Predictions of a model fitted to DFT for real and hypothetical materials (not first-principles results)

We ran ML-hybrid DFT (HSE06) on Al2Ga2SbP3 (I213) and found that its estimated E_gap is 1.62 eV.
We ran ML-DFT (r2SCAN) on the (10-10) surface of FeNi5Pd2 (P-6m2) and found that its workfunction is 4.72 eV.
When F_i in calcium magnesium fluoride (CaMgF4) (No. 7) is calculated with ML-r2SCAN with HSE06 band edges (remark: further charges may be stable), the acceptor level (0/-1) above Ev is 2.50 eV.
We ran ML-r2SCAN on a learned potential's paths on diffusion of interstitial Si in scandium platinum silicide (ScPtSi3) (No. 107) (path: the easiest) and found that its migration energy ΔEm is 0.38 eV.
When glassy Te0.56Sn0.28Se0.16 is calculated with ML-r2SCAN+rVV10 (remark: a learned potential made the glass), the volumetric mass density is 5.76 g/cm^3.
When the TiC(100)–ZrSe2 monolayer interface is calculated with ML-r2SCAN+rVV10 with HSE06 band edges (remark: this method failed a lab check), the ΦBn is 0.25 eV.
When a (1 1 -1) slab of calcium aluminum selenide (Ca3Al2Se6) (No. 15) (from the bulk band edges) is calculated with ML-r2SCAN+rVV10, the IP is 5.45 eV.
We ran ML-hybrid DFT (HSE06) on a (0 0 1) slab of lanthanum lithium tungsten oxide (LaLiW2O8) (No. 8) (from the bulk band edges) and found that its IP is 8.92 eV.
We ran ML-r2SCAN+rVV10 with HSE06 band edges on the RbTmS2(10-14)/AgCuS(010) heterojunction (remark: 4f levels left out) and found that its VBO (RbTmS2 − AgCuS) is -0.17 eV.
When YRb2SbS4 (No. 166) is calculated with ML-r2SCAN+rVV10, the low-frequency dielectric constant is 37.7.
When hafnium iron molybdenum arsenide (HfFe4MoAs6) (No. 156) is calculated with ML-DFT (r2SCAN), the bulk modulus B is 104 GPa.
When the ZnO/AlxGa1−xN (x = 0.3125) heterojunction (substrate: GaN(0001)) is calculated with ML-HSE06+SOC (remark: this method failed a lab check), the CBO (Al0.3125Ga0.6875N − ZnO) is 0.73 eV.
When ordered Zn0.75Hg0.25Sn0.5Ge0.5P2 (No. 148) is calculated with ML-r2SCANh, the ε_inf is 10.7.
We ran ML-DFT (r2SCAN) on TlPd2S3 (P-3m1) and found that its bulk modulus B is 31.1 GPa.
When a (1 3 0) slab of cesium iridium oxide (CsIr3O6) (No. 63) is calculated with an ML model of the study of adsorption in HSE06+D4 (starting from r2SCAN's structures), the hydrogen adsorption energy E_ads at the HSE06-D4 level is -1.22 eV.
When amorphous Fe76P12B12 is calculated with ML-DFT (r2SCAN) (remark: a learned potential made the glass; the modulus is about 15% above a fully relaxed glass's), the elastic modulus is 158 GPa.